{"formula": "Y2Ca2NaAsS4", "sg": "#12", "case": "neutral Ca-site vacancy, Ca-rich", "xc": "ML-r²SCAN+rVV10", "ΔE_f [eV]": 5.52}